{"formula": "cubic La8IrPt3Rh24", "sg": "Fm-3m", "case": "(111)-oriented surface", "xc": "ML-r2SCAN", "work function [eV]": 3.35}
{"formula": "triclinic CuPdS4", "sg": "P-1", "case": "(01-1)-oriented surface", "xc": "ML-r2SCAN+rVV10", "work function [eV]": 5.37}
{"formula": "FeCo4", "sg": "I4/mmm", "case": "(213) surface", "xc": "ML-r2SCAN", "work function [eV]": 4.51}
{"formula": "YPt5", "sg": "P6/mmm", "case": "(11-22) surface", "xc": "ML-PBEsol", "work function [eV]": 4.85}
{"formula": "FeAs", "sg": "P63/mmc", "case": "(0001) surface", "xc": "ML-r2SCAN", "work function [eV]": 4.89}
{"formula": "monoclinic Sc3Zr2Co4", "sg": "C2/m", "case": "(201)-oriented surface", "xc": "ML-r2SCAN", "work function [eV]": 3.29}
{"formula": "Co3NbO", "sg": "Cmcm", "case": "(111) surface", "xc": "ML-r2SCAN+rVV10", "work function [eV]": 4.31}
{"formula": "hexagonal Ca2Mn2I", "sg": "P6_3/mmc", "case": "(0001)-oriented surface", "xc": "ML-r2SCAN", "work function [eV]": 3.59}
{"formula": "orthorhombic Zr2PdSe5", "sg": "Cmcm", "case": "(021)-oriented surface", "xc": "ML-r2SCAN+rVV10", "work function [eV]": 5.49}
{"formula": "rhombohedral Ti6Ta3Si4C6", "sg": "R-3m", "case": "(0001)-oriented surface", "xc": "ML-r2SCAN", "work function [eV]": 5.29}
{"formula": "tetragonal Ti2Si", "sg": "P4/mmm", "case": "(110)-oriented surface", "xc": "ML-LDA", "work function [eV]": 4.08}
{"formula": "tetragonal Ga4Be3Si", "sg": "I4/mmm", "case": "(001)-oriented surface", "xc": "ML-r2SCAN", "work function [eV]": 4.43}
{"formula": "La3Hf2N4", "sg": "P-3m1", "case": "(0001) surface", "xc": "ML-PBEsol", "work function [eV]": 3.45}
{"formula": "orthorhombic Zr2Te", "sg": "Pnnm", "case": "(110)-oriented surface", "xc": "ML-r2SCAN", "work function [eV]": 3.60}
{"formula": "tetragonal Pt12Zn5", "sg": "I4/m", "case": "(110)-oriented surface", "xc": "ML-r2SCAN", "work function [eV]": 4.97}
{"formula": "tetragonal La12Ru4C3N", "sg": "P-4m2", "case": "(100)-oriented surface", "xc": "ML-r2SCAN", "work function [eV]": 2.45}